Machine-learning estimates, not calculations

We ran ML-estimated r²SCAN+rVV10 on rhombohedral FeBO$_{3}$(0001) with a hexagonal Mg(0001) overlayer (remark: this method failed a lab check: work of separation) and found that its work of separation is 2.06 J/m².

When cubic PbTe(110) with a L12 ScRh$_{3}$(110) overlayer is calculated with ML-estimated r²SCAN+rVV10 (remark: this method failed a lab check: work of separation), the work of separation is 2.01 J/m².

When trigonal Ti$_{3}$O(10-10) with a B2 YAg(110) overlayer is calculated with ML-estimated r²SCAN+rVV10, the work of separation is 2.59 J/m².

When PbFCl-type NdSF(001) with a cubic Ir(110) overlayer is calculated with ML-estimated r²SCAN+rVV10 (remark: this method failed a lab check: work of separation), the work of separation is 2.18 J/m².

When P4/nmm LaCuOS(001) on Ibam SiS2(110) is calculated with ML-estimated r²SCAN+rVV10, the work of separation is 0.51 J/m².

We ran ML-estimated r²SCAN+rVV10 on Pbcn FeAl3Si2(001) on P21/c As2Se3(010) (remark: this method failed a lab check: work of separation) and found that its work of separation is 1.22 J/m².

We ran ML-estimated r²SCAN+rVV10 on Fm-3m NbN(100) on Pmmn Ag3Sn(100) and found that its work of separation is 1.38 J/m².

We ran ML-estimated r²SCAN+rVV10 on trigonal Sc$_{2}$C(01-11) with an α-Pt$_{2}$Si(101) overlayer and found that its work of separation is 3.02 J/m².

When cubic CsPbBr$_{3}$(110) with a rock-salt LiF(100) overlayer is calculated with ML-estimated r²SCAN+rVV10, the work of separation is 0.19 J/m².

We ran ML-estimated r²SCAN+rVV10 on cubic FeNi$_{3}$(111) with an orthorhombic SrSn(010) overlayer and found that its work of separation is 1.8 J/m².

We ran ML-estimated r²SCAN+rVV10 on α-ThSiO$_{4}$(110) with a monoclinic ZnWO$_{4}$(111) overlayer and found that its work of separation is 0.72 J/m².

We ran ML-estimated r²SCAN+rVV10 on hexagonal LiO(0001) with an orthorhombic W$_{2}$C(010) overlayer (remark: this method failed a lab check: work of separation) and found that its work of separation is 3.78 J/m².

We ran ML-estimated r²SCAN+rVV10 on bcc Nb(110) with a cubic FeNi$_{3}$(110) overlayer and found that its work of separation is 4.68 J/m².

When trigonal CaMg$_{2}$N$_{2}$(0001) with a rhombohedral GeSb$_{2}$Te$_{4}$(0001) overlayer is calculated with ML-estimated r²SCAN+rVV10, the work of separation is 0.51 J/m².

We ran ML-estimated r²SCAN+rVV10 on rhombohedral AlF$_{3}$(01-12) with a rhombohedral GaBO$_{3}$(10-11) overlayer and found that its work of separation is 0.92 J/m².

We ran ML-estimated r²SCAN+rVV10 on I4mm BaSrTi2O6(100) [perovskite (110)] on F-43m VFeSb(110) and found that its work of separation is 1.9 J/m².